# Approximate values from a learned model for possibly hypothetical materials (not simulated directly)

[ML-r²SCAN+rVV10 shifted to the HSE06 gap] Rb2AcPrS4 in P2/m: direct absorption coefficient at 589 nm = 0.0 per μm
[ML-r²SCAN+rVV10 shifted to the HSE06 gap] K4HgI4 in I4/m: direct absorption coefficient at 589 nm = 0.0 per μm
[ML-r²SCAN shifted to the HSE06 gap] CaNiSnO4 in Imma: direct absorption coefficient at 589 nm = 0.0 per μm
[ML-r²SCAN+rVV10 shifted to the HSE06 gap] K3HBrCl in P21/m: direct absorption coefficient at 589 nm = 0.0 per μm
[ML-r²SCAN+U+rVV10 shifted to the HSE06 gap] Rb2AgCrI6 in P-3m1: direct absorption coefficient at 589 nm = 3.5 per μm
[ML-r²SCAN+U shifted to the HSE06 gap] vanadium oxydifluoride in P1: direct absorption coefficient at 589 nm = 0.0 per μm
[ML-r²SCAN shifted to the HSE06 gap with spin–orbit coupling] Bi3GaS6 in P21/m: direct absorption coefficient at 589 nm = 9.0 per μm
[ML-r²SCAN+U+rVV10 shifted to the HSE06 gap] Mg7Fe2Sn2Te4Br2O20 in R3m: direct absorption coefficient at 589 nm = 0.0 per μm
[ML-r²SCAN+U+rVV10 shifted to the HSE06 gap] CaMn3Tl3Cl11 in R-3c: direct absorption coefficient at 589 nm = 0.0 per μm
[ML-r²SCAN shifted to the HSE06 gap] Sr6Gd3Zr3IrO19 in P64: direct absorption coefficient at 589 nm = 0.1 per μm
[ML-r²SCAN+rVV10 shifted to the HSE06 gap] Na2La21Ru3S36Br2 in Cc: direct absorption coefficient at 589 nm = 3.0 per μm
[ML-r²SCAN+rVV10 shifted to the HSE06 gap] AcHBr2 in R3m: direct absorption coefficient at 589 nm = 0.0 per μm
[ML-r²SCAN+U shifted to the HSE06 gap] Y4CdNiS4O4 in P21: direct absorption coefficient at 589 nm = 0.0 per μm
[ML-r²SCAN+rVV10 shifted to the HSE06 gap] RbAcSeS in R3m: direct absorption coefficient at 589 nm = 0.0 per μm
[ML-r²SCAN shifted to the HSE06 gap] Sr2BeZrS5 in C2221: direct absorption coefficient at 589 nm = 0.4 per μm
[ML-r²SCAN shifted to the HSE06 gap] CaSO4 in I-4: direct absorption coefficient at 589 nm = 0.0 per μm
[ML-r²SCAN+rVV10 shifted to the HSE06 gap] KAgCeBr6 in P-31c: direct absorption coefficient at 589 nm = 1.6 per μm
[ML-r²SCAN+rVV10 shifted to the HSE06 gap] C14H16MnY2O6 in P21/c: direct absorption coefficient at 589 nm = 0.0 per μm
[ML-r²SCAN shifted to the HSE06 gap] Ba3NpAs4 in Pmn21: direct absorption coefficient at 589 nm = 28.3 per μm
[ML-r²SCAN shifted to the HSE06 gap with spin–orbit coupling] TlYbBr3 in Pm-3m: direct absorption coefficient at 589 nm = 0.1 per μm
[ML-r²SCAN shifted to the HSE06 gap] KNiNpO6 in P312: direct absorption coefficient at 589 nm = 0.0 per μm
[ML-r²SCAN+rVV10 shifted to the HSE06 gap] ordered BeTe0.8S0.2 in R3m: direct absorption coefficient at 589 nm = 0.0 per μm
[ML-r²SCAN+rVV10 shifted to the HSE06 gap] Cs3CaGe2I9 in P-3m1: direct absorption coefficient at 589 nm = 0.0 per μm